Learned estimates of DFT results for known or invented materials (not simulated directly)

1. As(011̄2)/monolayer PtSe₂: ML-r2SCAN+rVV10 with HSE06 band edges (remark: this method failed a lab check) Schottky barrier height for electrons 0.6 eV
2. Cd(0001)/monolayer PtSe₂: ML-r2SCAN+rVV10 with HSE06 band edges (remark: this method failed a lab check) Schottky barrier height for electrons 0.6 eV
3. Hf(101̄0)/monolayer GaTe: ML-r2SCAN+rVV10 with HSE06 band edges (remark: this method failed a lab check) Schottky barrier height for electrons 1.2 eV
4. monolayer WS2 on Cu(100): ML-r2SCAN+rVV10 with HSE06 band edges (remark: this method failed a lab check) Schottky barrier height for electrons 0.6 eV
5. Ga(010)/monolayer MoSi₂N₄: ML-r2SCAN+rVV10 with HSE06 band edges (remark: this method failed a lab check) Schottky barrier height for electrons 0.8 eV
6. Bi(0001)/monolayer ZrS₃: ML-r2SCAN+rVV10 with HSE06 band edges (remark: this method failed a lab check) Schottky barrier height for electrons 0.1 eV
7. W(111)/monolayer PbI₂: ML-r2SCAN+rVV10 with HSE06 band edges (remark: this method failed a lab check) Schottky barrier height for electrons -0.3 eV
8. TiN(110)/monolayer MoSSe (S side down): ML-r2SCAN+rVV10 with HSE06 band edges (remark: this method failed a lab check) Schottky barrier height for electrons 0.3 eV
9. monolayer MoS2 on PdTe2: ML-r2SCAN+rVV10 with HSE06 band edges (remark: this method failed a lab check) Schottky barrier height for electrons 0.7 eV
10. Mo(110)/monolayer ZrS₂: ML-r2SCAN+rVV10 with HSE06 band edges (remark: this method failed a lab check) Schottky barrier height for electrons 0.6 eV
11. PdBi₂/monolayer GaTe: ML-r2SCAN+rVV10 with HSE06 band edges (remark: this method failed a lab check) Schottky barrier height for electrons 0.4 eV
12. monolayer Bi2Te3 on Ca2N: ML-r2SCAN+rVV10 with HSE06 band edges (remark: this method failed a lab check) Schottky barrier height for electrons -0.8 eV
13. PdTe₂/monolayer Sb₂Te₃: ML-r2SCAN+rVV10 with HSE06 band edges (remark: this method failed a lab check) Schottky barrier height for electrons 0.1 eV
14. HfTe₂/monolayer antimonene: ML-r2SCAN+rVV10 with HSE06 band edges (remark: this method failed a lab check) Schottky barrier height for electrons 1.4 eV
15. monolayer ZrS2 on Td-WTe2: ML-r2SCAN+rVV10 with HSE06 band edges (remark: this method failed a lab check) Schottky barrier height for electrons 0.3 eV
16. Cu(100)/monolayer PbI₂: ML-r2SCAN+rVV10 with HSE06 band edges (remark: this method failed a lab check) Schottky barrier height for electrons -0.2 eV
17. Cu(111)/monolayer WSSe (S side down): ML-r2SCAN+rVV10 with HSE06 band edges (remark: this method failed a lab check) Schottky barrier height for electrons 0.4 eV
18. monolayer ZrSe2 on Td-MoTe2: ML-r2SCAN+rVV10 with HSE06 band edges (remark: this method failed a lab check) Schottky barrier height for electrons 0.2 eV
19. NbS₂/monolayer SnO: ML-r2SCAN+rVV10 with HSE06 band edges (remark: this method failed a lab check) Schottky barrier height for electrons 3.2 eV
20. TiC(100)/monolayer ZrSe₂: ML-r2SCAN+rVV10 with HSE06 band edges (remark: this method failed a lab check) Schottky barrier height for electrons 0.3 eV
21. Bi(0001)/monolayer α-In₂Se₃ (octahedral In down): ML-r2SCAN+rVV10 with HSE06 band edges (remark: this method failed a lab check) Schottky barrier height for electrons -0.4 eV
22. ZrSiS/monolayer PdS₂: ML-r2SCAN+rVV10 with HSE06 band edges (remark: this method failed a lab check) Schottky barrier height for electrons 0.8 eV
23. Zr(0001)/monolayer PdS₂: ML-r2SCAN+rVV10 with HSE06 band edges (remark: this method failed a lab check) Schottky barrier height for electrons 1.4 eV
24. TiN(100)/monolayer SnSe: ML-r2SCAN+rVV10 with HSE06 band edges (remark: this method failed a lab check) Schottky barrier height for electrons 0.1 eV
25. VSe₂/monolayer PbI₂: ML-r2SCAN+rVV10 with HSE06 band edges (remark: this method failed a lab check) Schottky barrier height for electrons 1.0 eV
26. VN(100)/monolayer GeS: ML-r2SCAN+rVV10 with HSE06 band edges (remark: this method failed a lab check) Schottky barrier height for electrons 0.5 eV
27. Pd(100)/monolayer SnO: ML-r2SCAN+rVV10 with HSE06 band edges (remark: this method failed a lab check) Schottky barrier height for electrons 2.1 eV
28. PdTe₂/monolayer WSSe (Se side down): ML-r2SCAN+rVV10 with HSE06 band edges (remark: this method failed a lab check) Schottky barrier height for electrons 1.4 eV
29. Os(0001)/monolayer SnO: ML-r2SCAN+rVV10 with HSE06 band edges (remark: this method failed a lab check) Schottky barrier height for electrons 1.7 eV
30. Rh(111)/monolayer α-In₂Se₃ (tetrahedral In down): ML-r2SCAN+rVV10 with HSE06 band edges (remark: this method failed a lab check) Schottky barrier height for electrons 0.5 eV
31. Y(101̄0)/monolayer WSSe (S side down): ML-r2SCAN+rVV10 with HSE06 band edges (remark: this method failed a lab check) Schottky barrier height for electrons 0.8 eV
32. monolayer PtS2 on TiC(100): ML-r2SCAN+rVV10 with HSE06 band edges (remark: this method failed a lab check) Schottky barrier height for electrons 0.7 eV